Machine-learning estimates, not calculations

formula; theory; remark; result
Pm-3m trinickel silicide (110)/Cmcm LaRh (010); ML-r2SCAN+rVV10; -; work per unit area to separate the interface into two free surfaces 2.93 J m⁻²
R-3m Ca2AsI (10-14)/P-4m2 InGaSb2 (100) [zincblende (110)]; ML-r2SCAN+rVV10; -; work per unit area to separate the interface into two free surfaces 0.6 J m⁻²
Cmc21 BaZnF4(010) on I4mm Pb2ZrTiO6(100) [perovskite (110)]; ML-r2SCAN+rVV10; -; work per unit area to separate the interface into two free surfaces 0.84 J m⁻²
P6/mmm ScB2(10-11) on F-43m GaP(110); ML-r2SCAN+rVV10; this method failed a lab check: work of separation; work per unit area to separate the interface into two free surfaces 1.76 J m⁻²
I-42d silver indium sulfide (110)/P-3m1 CaMg2Sb2 (0001); ML-r2SCAN+rVV10; -; work per unit area to separate the interface into two free surfaces 0.93 J m⁻²
Pm-3m cobalt aluminide (100)/F-43m zinc selenide (110); ML-r2SCAN+rVV10; this method failed a lab check: work of separation; work per unit area to separate the interface into two free surfaces 2.62 J m⁻²
P63/mmc magnesium (10-10)/R-3m SrCeN2 (10-14); ML-r2SCAN+rVV10; this method failed a lab check: work of separation; work per unit area to separate the interface into two free surfaces 1.09 J m⁻²
film of cerium (001) on Sn-terminated titanium tin carbide (0001) (211 MAX type); ML-r2SCAN+rVV10; this method has passed no lab check, and failed one on pairs that react; reversible work per unit area to separate the interface into two free surfaces 2.81 J m⁻²
film of osmium (0001) on Sr-terminated strontium stannate (010) (orthorhombic perovskite type); ML-r2SCAN+rVV10; this method failed a lab check: a work of adhesion's change between two substrates; reversible work per unit area to separate the interface into two free surfaces 0.89 J m⁻²
Cmcm scandium monogermanide (111)/Fm-3m calcium (110); ML-r2SCAN+rVV10; -; work per unit area to separate the interface into two free surfaces 1.33 J m⁻²
P6/mmm YCo5(11-21) on P-3m1 Ta2C(0001); ML-r2SCAN+rVV10; -; work per unit area to separate the interface into two free surfaces 4.77 J m⁻²
P6/mmm SrPd5(10-10) on I4/mmm Ba4As2O(110); ML-r2SCAN+rVV10; this method failed a lab check: work of separation; work per unit area to separate the interface into two free surfaces 1.77 J m⁻²
Pnma molybdenum trioxide (100)/P42/nmc zirconia (100); ML-r2SCAN+rVV10; -; work per unit area to separate the interface into two free surfaces 0.62 J m⁻²
film of lead (001) on titanium disilicide (010) (C49 structure); ML-r2SCAN+rVV10; this method has passed no lab check, and failed one on pairs that react; reversible work per unit area to separate the interface into two free surfaces 1.3 J m⁻²
Na(110) on TaN(110) (rock salt structure); ML-r2SCAN+rVV10; this method has passed no lab check, and failed one on pairs that react; reversible work per unit area to separate the interface into two free surfaces 1.78 J m⁻²
Pm-3m ScPt3 (111)/P-62m palladium silicide (11-21); ML-r2SCAN+rVV10; -; work per unit area to separate the interface into two free surfaces 3.51 J m⁻²
P42/mnm chromium dioxide (101)/R-3m NaTmS2 (10-14); ML-r2SCAN+rVV10; this method failed a lab check: work of separation; work per unit area to separate the interface into two free surfaces 1.06 J m⁻²
Fm-3m copper (111)/Pnma LaAsTe (001); ML-r2SCAN+rVV10; this method failed a lab check: work of separation; work per unit area to separate the interface into two free surfaces 1.55 J m⁻²
Pm-3m TbHg (110)/Pm-3m Sr3BiN (110); ML-r2SCAN+rVV10; this method failed a lab check: work of separation; work per unit area to separate the interface into two free surfaces 1.3 J m⁻²
R-3m LiPb (10-11)/I41md tantalum phosphide (001); ML-r2SCAN+rVV10; -; work per unit area to separate the interface into two free surfaces 2.58 J m⁻²
film of aluminum (001) on titanium dioxide (110) (brookite structure); ML-r2SCAN+rVV10; this method failed a lab check: a work of adhesion's change between two substrates; reversible work per unit area to separate the interface into two free surfaces 1.14 J m⁻²
R-3m Ba3Nb2O8 (0001)/Pbcn calcium metaniobate (100); ML-r2SCAN+rVV10; -; work per unit area to separate the interface into two free surfaces 1.46 J m⁻²
Fm-3m nickel disilicide (110)/Pm-3m ScPd3 (111); ML-r2SCAN+rVV10; -; work per unit area to separate the interface into two free surfaces 3.36 J m⁻²
Pnnm chromium tetraboride (001)/P63/mmc hafnium (0001); ML-r2SCAN+rVV10; -; work per unit area to separate the interface into two free surfaces 4.65 J m⁻²